Machine-learning estimates, not calculations

hexagonal Co(0001) covered by tetragonal MoO$_2$(100) | ML-predicted r2SCAN+rVV10 | work of separation 1.91 J m⁻²
half-Heusler ThNiSn(110) covered by hexagonal Dy(0001) | ML-predicted r2SCAN+rVV10 (remark: this method failed a lab check: work of separation) | work of separation 2.46 J m⁻²
spinel MgSc$_2$S$_4$(110) covered by face-centered cubic Pt(110) | ML-predicted r2SCAN+rVV10 (remark: this method failed a lab check: work of separation) | work of separation 2.21 J m⁻²
cubic SrS(100) covered by trigonal BaMg$_2$Sb$_2$(0001) | ML-predicted r2SCAN+rVV10 | work of separation 0.78 J m⁻²
Pm-3m ZrRu(111) on F-43m BeTe(111)B | ML-predicted r2SCAN+rVV10 (remark: this method failed a lab check: work of separation) | work of separation 2.75 J m⁻²
tetragonal MoSi$_2$(110) covered by hexagonal MoP(10$\bar{1}$0) | ML-predicted r2SCAN+rVV10 | work of separation 2.34 J m⁻²
P4̄m2 InGaAs₂(112) [zincblende (110)]/R3̄m LiCoO₂(101̄4) | ML-predicted r2SCAN+rVV10 | work of separation 0.93 J m⁻²
CrB-type NiB(010) covered by orthorhombic NiSi(111) | ML-predicted r2SCAN+rVV10 | work of separation 3.31 J m⁻²
cubic MgSe(100) covered by cubic ScSe(100) | ML-predicted r2SCAN+rVV10 (remark: this method failed a lab check: work of separation) | work of separation 1.08 J m⁻²
cubic BaO(100) covered by orthorhombic Sr$_2$Nb$_2$O$_7$(010) | ML-predicted r2SCAN+rVV10 | work of separation 0.81 J m⁻²
tetragonal HfSiS(001) covered by MgCu2-type YPt$_2$(110) | ML-predicted r2SCAN+rVV10 | work of separation 1.2 J m⁻²
I4/mmm TiAl3(112) on P63mc ZnO(11-20) | ML-predicted r2SCAN+rVV10 (remark: this method failed a lab check: work of separation) | work of separation 2.42 J m⁻²
Pnma NiSi(111) on P42/nmc HgI2(001) | ML-predicted r2SCAN+rVV10 (remark: this method failed a lab check: work of separation) | work of separation 0.97 J m⁻²
cubic CsF(100) covered by monoclinic Ni$_3$Sn$_4$(001) | ML-predicted r2SCAN+rVV10 (remark: this method failed a lab check: work of separation) | work of separation 0.29 J m⁻²
monoclinic TaSe$_3$(10$\bar{1}$) covered by cubic Mo$_3$Ge(111) | ML-predicted r2SCAN+rVV10 | work of separation 2 J m⁻²
P63/mmc MgMoN2(0001) on Pnma LaInO3(110) | ML-predicted r2SCAN+rVV10 | work of separation 2.89 J m⁻²
In(101) on Ga2O3(11−20) (corundum structure) | ML-predicted r2SCAN+rVV10 (remark: this method failed a lab check: a work of adhesion's change between two substrates) | work of separation 0.79 J m⁻²
orthorhombic Ca$_3$SiO(100) covered by cubic AlAs(110) | ML-predicted r2SCAN+rVV10 | work of separation 1.28 J m⁻²
rhombohedral CaCN$_2$(01$\bar{1}$2) covered by cubic Ba$_3$SnO(100) | ML-predicted r2SCAN+rVV10 (remark: this method failed a lab check: work of separation) | work of separation 0.9 J m⁻²
Im-3m Fe(100) on Fdd2 PtF4(100) | ML-predicted r2SCAN+rVV10 (remark: this method failed a lab check: work of separation) | work of separation 2.44 J m⁻²
trigonal CaZn$_2$P$_2$(10$\bar{1}$1) covered by orthorhombic Sc$_2$S$_3$(001) | ML-predicted r2SCAN+rVV10 | work of separation 0.69 J m⁻²
P63/mmc Re(0001) on Pnma Ru2Si(010) | ML-predicted r2SCAN+rVV10 | work of separation 5.28 J m⁻²
TiN(001) on PbWO4(001) (scheelite structure) | ML-predicted r2SCAN+rVV10 (remark: this method failed a lab check: a work of adhesion's change between two substrates) | work of separation 1.22 J m⁻²
cubic NaF(100) covered by cubic Ta$_3$Al$_2$C(100) | ML-predicted r2SCAN+rVV10 (remark: this method failed a lab check: work of separation) | work of separation 0.98 J m⁻²
ferroelectric orthorhombic HfO$_2$(110) covered by orthorhombic NaAlF$_4$(010) | ML-predicted r2SCAN+rVV10 | work of separation 1.47 J m⁻²
rhombohedral NaYS$_2$(0001) covered by cubic MgPd(111) | ML-predicted r2SCAN+rVV10 (remark: this method failed a lab check: work of separation) | work of separation 0.84 J m⁻²
P-6m2 TaN(10-10) on P4/mbm Mo3B2(100) | ML-predicted r2SCAN+rVV10 | work of separation 2.79 J m⁻²
cubic ZrRh$_3$(111) covered by cubic VN(100) | ML-predicted r2SCAN+rVV10 | work of separation 2.64 J m⁻²
Zr(0001) on rutile-type OsO$_2$(110) | ML-predicted r2SCAN+rVV10 (remark: this method has passed no lab check, and failed one on pairs that react) | work of separation 5.51 J m⁻²
B2 ThTe(110) covered by β-Mn-type Mo$_3$Al$_2$C(110) | ML-predicted r2SCAN+rVV10 | work of separation 2.5 J m⁻²
I-42m Cu2CdGeTe4(001) on P4mm BaTiO3(100) | ML-predicted r2SCAN+rVV10 | work of separation 0.5 J m⁻²
NaCl-type InTe(110) covered by C49 HfGe$_2$(010) | ML-predicted r2SCAN+rVV10 | work of separation 1.33 J m⁻²